Machine-learning estimates, not calculations

| compound | theory | remark | result |
|---|---|---|---|
| scandium antimonide (100) (Fm$\bar{3}$m) deposited on tantalum nitride (100) (Fm$\bar{3}$m) | surrogate r2SCAN+rVV10 | - | interface separation energy 1.34 J m-2 |
| LaPd$_3$ (111) (Pm$\bar{3}$m) deposited on erbium antimonide (100) (Fm$\bar{3}$m) | surrogate r2SCAN+rVV10 | - | interface separation energy 1.79 J m-2 |
| CuZn (110)/strontium stannate (001) | surrogate r2SCAN+rVV10 | this method failed a lab check: a work of adhesion's change between two substrates | work of interfacial separation per unit area 1.31 J m-2 |
| HoTl (100) (Pm$\bar{3}$m) deposited on gadolinium orthogallate (001) (Pnma) | surrogate r2SCAN+rVV10 | this method failed a lab check: work of separation | interface separation energy 2.59 J m-2 |
| trinickel phosphide (110) (I$\bar{4}$) deposited on ScPt$_3$ (100) (Pm$\bar{3}$m) | surrogate r2SCAN+rVV10 | - | interface separation energy 3.32 J m-2 |
| titanium diantimonide (110) (I4/mcm) deposited on SrPd$_2$ (111) (Fd$\bar{3}$m) | surrogate r2SCAN+rVV10 | - | interface separation energy 2.37 J m-2 |
| I4/m Ti5Te4(110) on R-3m PdCoO2(0001) | surrogate r2SCAN+rVV10 | - | interface separation energy 2.96 J m-2 |
| tantalum dioxide (100) (P4$_2$/mnm) deposited on argon (111) (Fm$\bar{3}$m) | surrogate r2SCAN+rVV10 | this method failed a lab check: work of separation | interface separation energy 0.16 J m-2 |
| strontium metaantimonate (10$\bar{1}$1) (P$\bar{3}$1m) deposited on hafnium oxide (110) (Fm$\bar{3}$m) | surrogate r2SCAN+rVV10 | - | interface separation energy 2.01 J m-2 |
| sodium yttrium sulfide (0001) (R$\bar{3}$m) deposited on bismuth oxysulfide (021) (Pnnm) | surrogate r2SCAN+rVV10 | - | interface separation energy 0.82 J m-2 |
| boron subphosphide (0001) (R$\bar{3}$m) deposited on aluminum nitride (10$\bar{1}$0) (P6$_3$mc) | surrogate r2SCAN+rVV10 | - | interface separation energy 3.57 J m-2 |
| dimolybdenum boride (001) (I4/mcm) deposited on ZrRu (111) (Pm$\bar{3}$m) | surrogate r2SCAN+rVV10 | - | interface separation energy 4.7 J m-2 |